Predictions of a model fitted to DFT for real and hypothetical materials:

When a-Al2O3 with a crystalline AuTc overlayer, interfacial oxygen 2 nm⁻² is calculated with ML-r2SCAN (remark: a learned potential made the glass; this method failed a lab check), the EWF is 5.15 eV.

We ran ML-r2SCAN on a-SiO2 with a RuTa overlayer (remark: a learned potential made the glass; this method failed a lab check) and found that its EWF is 4.14 eV.

We ran ML-r2SCAN on a-HfO2 with a largely disordered Os3Ir overlayer (remark: a learned potential made the glass; this method failed a lab check) and found that its EWF is 4.62 eV.

We ran ML-r2SCAN on Al3Nb on amorphous HfSiO4 (remark: a learned potential made the glass; this method failed a lab check) and found that its EWF is 3.95 eV.

We ran ML-r2SCAN on Ir3W on amorphous Al2O3 with 2 O/nm² between them (remark: a learned potential made the glass; this method failed a lab check) and found that its EWF is 5.04 eV.

When largely disordered RhPd on amorphous Al2O3 is calculated with ML-r2SCAN (remark: a learned potential made the glass; this method failed a lab check), the EWF is 5.10 eV.

When a-Al2O3 with a Si3Zr overlayer is calculated with ML-r2SCAN (remark: a learned potential made the glass; this method failed a lab check), the EWF is 4.02 eV.

When TlRu on amorphous SiO2 is calculated with ML-r2SCAN (remark: a learned potential made the glass; this method failed a lab check), the EWF is 3.75 eV.

We ran ML-r2SCAN on a-HfO2 with a crystalline TaLa overlayer (remark: a learned potential made the glass; this method failed a lab check) and found that its EWF is 3.36 eV.

We ran ML-r2SCAN on a-Al2O3 with a MoPd overlayer, interfacial oxygen 4.5 nm⁻² (remark: a learned potential made the glass; this method failed a lab check) and found that its EWF is 5.24 eV.

We ran ML-r2SCAN on a-Al2O3 with a crystalline ScZrN2 overlayer, interfacial oxygen 4.5 nm⁻² (remark: a learned potential made the glass; this method failed a lab check) and found that its EWF is 4.77 eV.

We ran ML-r2SCAN on crystalline Bi3ZrN4 on amorphous HfSiO4 with 2 O/nm² between them (remark: a learned potential made the glass; this method failed a lab check) and found that its EWF is 4.43 eV.